Machine-learning estimates, not calculations

cubic MgAu(111)/orthorhombic calcium chloride (110); ML-predicted r2SCAN+rVV10 (remark: this method failed a lab check: work of separation); work of separation W_sep 0.36 J m⁻²